- melt-quenched amorphous Mg0.69Si0.27Ti0.04Ox: ML-HSE06 hybrid DFT (remark: a learned potential made the glass) predicted energy gap including band tails 4.87 eV
- TiN(001) on Mo-ended MoC(0001) (tungsten carbide structure): ML-r2SCAN+rVV10 (remark: this method failed a lab check) interfacial cleavage energy 2.71 J m-2
- melt-quenched amorphous HfAlTiOx (Hf:Al:Ti = 85:8:7): ML-r2SCAN with HSE06's shift (remark: a learned potential made the glass; this method failed a lab check) predicted optical band gap (Tauc) 4.49 eV
- CsY(SeO3)2 (Pa-3), neutral O vacancy, O-rich: ML-r2SCANh formation energy 3.07 eV
- PdH contact to AlN (10-10): ML-r2SCAN meta-GGA interfacial energy γ 1.31 J m-2
- Fe2NbRe intermetallic (Fm-3m): ML-r2SCAN meta-GGA predicted bandgap 0.00 eV
- melt-quenched amorphous Si0.39B0.23Ge0.21Al0.17Ox: ML-r2SCAN with HSE06's shift (remark: a learned potential made the glass; this method failed a lab check) predicted optical band gap (Tauc) 5.80 eV
- Pt3Sn (111) on top of tugarinovite-type MoO2 (100): ML-r2SCAN+rVV10 (remark: this method failed a lab check) interfacial cleavage energy 1.43 J m-2
- melt-quenched amorphous Ge–As–Se (21 at.% Ge, 20 at.% As and 59 at.% Se): an ML model of a learned potential dens. 4.10 g/cm³
- ZnIn3 intermetallic (R-3m): ML-r2SCAN meta-GGA formation energy 0.06 eV/atom
- ZnGa2Cl4 (P21/c): ML-r2SCAN+rVV10 m_e* 1.02 m_0
- amorphous Nb0.9Hf0.1O2.45 on SiGe3: ML-r2SCAN with hybrid band edges (remark: a learned potential made the glass; this method failed a lab check) CBO (Nb0.9Hf0.1O2.45 relative to SiGe3) 0.72 eV
- melt-quenched amorphous TaAlOx (Ta:Al = 80:20): ML-r2SCAN meta-GGA (remark: a learned potential made the glass) low-frequency dielectric constant 15.4
- LaMnO6P (I41/amd): ML-r2SCAN meta-GGA compression modulus 149 GPa
- gallium (Fm-3m), dilute Sb dopant: ML-r2SCAN meta-GGA dissolution energy from the elemental solute 0.86 eV
- Y8C3Se4S (R-3m): ML-r2SCAN meta-GGA compression modulus 99 GPa
- melt-quenched amorphous Al0.44Mg0.37Si0.19Ox: ML-r2SCAN meta-GGA (remark: a learned potential made the glass) predicted energy gap including band tails 3.99 eV
- Os (0001) on top of baryte-type BaSO4 (100): ML-r2SCAN+rVV10 with HSE06 band edges Schottky barrier to the conduction band 3.54 eV
- Ga2Ge4Ni4PdRu4 (P-3m1): ML-r2SCAN meta-GGA plasma frequency ω_p 3.83 eV
- LaMgO6SrTa (Pc), Mn-for-Sr substitution, in the growth limit that most favours this defect: ML-r2SCAN with HSE06 band edges (remark: further charges may be stable) defect formation energy E^f for a mid-gap Fermi level 1.16 eV
- melt-quenched amorphous Si–As–Te (6 at.% Si, 15 at.% As and 79 at.% Te): ML-HSE06 hybrid DFT (remark: a learned potential made the glass) predicted bandgap without tail states 1.27 eV
- magnesium manganese selenide (MgMn2Se3) (Imm2): ML-evGW0 predicted bandgap 3.80 eV
- potassium cadmium gallium telluride (KCd2GaTe4) (I-42m): ML-r2SCAN meta-GGA ion-clamped dielectric constant 7.16
- melt-quenched amorphous Y–N (89 at.% Y and 11 at.% N, 2.555 g/cm3): ML-r2SCAN+rVV10 (remark: a learned potential made the glass) formation energy per atom (E_form) -0.18 eV/atom